Rough figures, taken from calculations and perturbed at random

The -1 state of interstitial B in fluorite CaF2 (unpaired electrons: 2) was studied in approximate r2SCAN, where its migration barrier (in all three dimensions) equals 1.25 eV.
Zn at an Y site in bixbyite Y2O3 was studied in approximate HSE06 (remark: the host may rearrange around Zn_Y(+1); the host may rearrange around Zn_Y(+2)), where its +2/+1 ionization level above the VBM equals 0.62 eV.
Within approximate HSE06, the C_Al-Zr_Al complex in alpha-Al2O3 in R-3c (remark: C_Al–Zr_Al(-3) has rearranged away from the named sites; the host may rearrange around C_Al–Zr_Al(-3); C_Al–Zr_Al(-4) has rearranged away from the named sites; the host may rearrange around C_Al–Zr_Al(-4)) is found to have a transition level above valence band (-3/-4) of 6.39 eV.
Within approximate r2SCAN, interstitial H [+1] in WS2 in P63/mmc (bulk 2H) is found to have a long-range migration barrier (within the (0 0 1) plane) of 0.54 eV.
Within approximate HSE06, O on the S site paired with a missing Mo atom in 2H-MoS2 is found to have a location of ε(-1/-2) above the valence band edge of 0.93 eV.
Within approximate HSE06, Ga occupying one Ge site next to Al on the Ge sublattice in rutile GeO2 is found to have a transition level above valence band (-1/-2) of 1.36 eV.
An extra, interstitial Si atom beside Ge on the Si site in silicon was studied in approximate HSE06, where its binding energy with the Fermi level at the conduction band's bottom equals 0.14 eV.
Be on Ga's site next to Fe on Ga's site in monoclinic Ga2O3 was studied in approximate HSE06, where its binding energy evaluated at the host's own trapped hole's level equals 0.12 eV.
The In_Ge substitutional defect adjacent to Ga at a site normally held by Ge in germanium was studied in approximate HSE06, where its binding energy (positive if they attract) (between neutral defects) equals 0.27 eV.
An extra H atom between lattice sites in the first coordination shell of the V_Hf defect in HfZrO4 in Pc (an ordered alloy) was studied in approximate HSE06, where its transition level above valence band (-1/-3) equals 2.05 eV.
Within approximate HSE06, H on interstitial sites in charge state +1 in hafnon, HfSiO4 is found to have a migration barrier (along [0 0 1]) of 0.24 eV.
Within approximate HSE06, Be at a C site next to Si substituting for C in cubic diamond (C) is found to have a binding energy (positive if they attract) (Be_C(-2) + Si_C(0) → Be_C–Si_C(-2)) of -2.1 eV.
Zr occupying one Al site with interstitial N as its nearest neighbour in wurtzite AlN was studied in approximate HSE06, where its ε(+2/+1) above the valence band maximum equals 0.48 eV.
A nearest-neighbor pair of a V_Cd vacancy and In substituting for Cd in zinc-blende CdTe was studied in approximate HSE06, where its E_B (neutral) equals 1.75 eV.
Ta in interstitial configuration [+2] in zinc-blende ZnS (unpaired electrons: 3) was studied in approximate r2SCAN (remark: If the spin changes on the way, to 1 unpaired electrons, the barrier in r2SCAN could be as low as 1.21 eV; If the spin changes on the way, to 1 unpaired electrons, the barrier in HSE06 could be as low as 1.48 eV), where its kinetic barrier to long-range diffusion (in all three dimensions) equals 1.48 eV.
A nearest-neighbor pair of germanium on the silicon site and carbon substituting for silicon in β-Si3N4 was studied in approximate HSE06, where its energy of the +1/0 transition below the conduction band bottom equals 5.57 eV.